# Properties predicted by machine learning for known or invented materials (not simulated directly)

When the CuZn (110)–diamond-type C (111) interface is calculated with ML-r²SCAN+rVV10 (remark: this method failed a lab check), the W_sep is 1.00 J/m^2.
We ran ML-r²SCAN+rVV10 on the Fe (110)–YVO₄ (110) interface (remark: this method failed a lab check) and found that its W_sep is 1.43 J/m^2.
When the Pb (111)–WC-terminated W₂C (110) interface is calculated with ML-r²SCAN+rVV10 (remark: this method failed a lab check), the W_sep is 1.96 J/m^2.
When Ta(110) on Si-ended V3Si(111) (A15 structure) is calculated with ML-r²SCAN+rVV10 (remark: this method failed a lab check), the W_sep is 4.53 J/m^2.
When the NiAl (110)–LiF (001) interface is calculated with ML-r²SCAN+rVV10 (remark: this method failed a lab check), the W_sep is 0.31 J/m^2.
We ran ML-r²SCAN+rVV10 on the Rh (001)–PbO (001) interface (remark: this method failed a lab check) and found that its W_sep is 1.41 J/m^2.
When the CuAu (101)–4H-type SiC (112̄0) interface is calculated with ML-r²SCAN+rVV10 (remark: this method failed a lab check), the W_sep is 2.36 J/m^2.
When the In (101)–Y₂SiO₅ (1̄11) interface is calculated with ML-r²SCAN+rVV10 (remark: this method failed a lab check), the W_sep is 0.68 J/m^2.
When the Sb (0001)–WSi₂ (101) interface is calculated with ML-r²SCAN+rVV10 (remark: this method failed a lab check), the W_sep is 0.98 J/m^2.
When the Ca (111)–SnO (001) interface is calculated with ML-r²SCAN+rVV10 (remark: this method failed a lab check), the W_sep is 0.65 J/m^2.
When K(110) on TiAl-ended Ti3AlC(001) (antiperovskite structure) is calculated with ML-r²SCAN+rVV10 (remark: this method failed a lab check), the W_sep is 0.73 J/m^2.
When the Cu₃Au (111)–NaCl (001) interface is calculated with ML-r²SCAN+rVV10 (remark: this method failed a lab check), the W_sep is 0.40 J/m^2.
We ran ML-r²SCAN+rVV10 on TiN(001) on LaAlO3(11−20) (rhombohedral perovskite structure) (remark: this method failed a lab check) and found that its W_sep is 1.13 J/m^2.
When Ag(111) on YAlO3(010) (orthorhombic perovskite structure) is calculated with ML-r²SCAN+rVV10 (remark: this method failed a lab check), the W_sep is 1.40 J/m^2.
We ran ML-r²SCAN+rVV10 on Hf(0001) on Ta2Si(101) (CuAl2 structure) (remark: this method failed a lab check) and found that its W_sep is 4.34 J/m^2.
We ran ML-r²SCAN+rVV10 on Zr(0001) on NaF(110) (rock salt structure) (remark: this method failed a lab check) and found that its W_sep is 1.03 J/m^2.
We ran ML-r²SCAN+rVV10 on Pb(001) on IrO2(110) (rutile structure) (remark: this method failed a lab check) and found that its W_sep is 1.96 J/m^2.
We ran ML-r²SCAN+rVV10 on Rh(001) on N-ended TaN(10−12) (tungsten carbide structure) (remark: this method failed a lab check) and found that its W_sep is 3.14 J/m^2.
When the Ga (010)–Y₂SiO₅ (001) interface is calculated with ML-r²SCAN+rVV10 (remark: this method failed a lab check), the W_sep is 0.89 J/m^2.
When the K (110)–YOF (0001) interface is calculated with ML-r²SCAN+rVV10 (remark: this method failed a lab check), the W_sep is 0.20 J/m^2.
We ran ML-r²SCAN+rVV10 on Rh(001) on Ta-ended TaN(10−11) (tungsten carbide structure) (remark: this method failed a lab check) and found that its W_sep is 5.63 J/m^2.
When the Sn (100)–β-silicon nitride-type Si₃N₄ (0001) interface is calculated with ML-r²SCAN+rVV10 (remark: this method failed a lab check), the W_sep is 0.84 J/m^2.
We ran ML-r²SCAN+rVV10 on Pt(111) on SnO2(101) (rutile structure) (remark: this method failed a lab check) and found that its W_sep is 1.80 J/m^2.
We ran ML-r²SCAN+rVV10 on the TiN (001)–YVO₄ (100) interface (remark: this method failed a lab check) and found that its W_sep is 0.93 J/m^2.
When the Au (111)–TiC (110) interface is calculated with ML-r²SCAN+rVV10 (remark: this method failed a lab check), the W_sep is 2.88 J/m^2.
We ran ML-r²SCAN+rVV10 on the NiAl (110)–NaTaO₃ (120) interface (remark: this method failed a lab check) and found that its W_sep is 0.80 J/m^2.
We ran ML-r²SCAN+rVV10 on Ag(001) on ScN(001) (rock salt structure) (remark: this method failed a lab check) and found that its W_sep is 1.06 J/m^2.
We ran ML-r²SCAN+rVV10 on Sb(0001) on YAlO3(100) (orthorhombic perovskite structure) (remark: this method failed a lab check) and found that its W_sep is 0.43 J/m^2.
When the Al (111)–MgGa₂O₄ (001) interface is calculated with ML-r²SCAN+rVV10 (remark: this method failed a lab check), the W_sep is 0.85 J/m^2.
When TiAl(101) on Ga2O3(0001) (corundum structure) is calculated with ML-r²SCAN+rVV10 (remark: this method failed a lab check), the W_sep is 1.90 J/m^2.
When the Ir (001)–BeAl₂O₄ (101) interface is calculated with ML-r²SCAN+rVV10 (remark: this method failed a lab check), the W_sep is 1.75 J/m^2.
When Y(0001) on BeO(11−20) (wurtzite structure) is calculated with ML-r²SCAN+rVV10 (remark: this method failed a lab check), the W_sep is 1.08 J/m^2.